According to ML-r2SCAN with HSE06 band edges, a hafnium-site vacancy in hafnium zirconium oxide (HfZrO4) (#4) (remark: further charges may be stable) has a (0/−) thermodynamic transition level above the valence band edge of 1.5 eV.

According to ML-r²SCAN, yttrium thulium silver germanide (Y2Tm2AgGe12) (#229) has a shear modulus μ of 32 GPa.

According to ML-r²SCAN, Hf3Ti9Nb10Pd2 (Fmm2) has an orientation-averaged linear expansion coefficient α(300 K) of 8 ×10⁻⁶ K⁻¹.

At the ML-HSE level, CsMgBi intermetallic (#198) shows a predicted band gap Eg of 1.0 eV.